Estimates for ideal, clean interfaces

When P-3m1 PtS2(0001) on Cmcm CaSO4(100) is calculated with estimated r2SCAN+rVV10, the work of interfacial separation is 0.3 J/m2.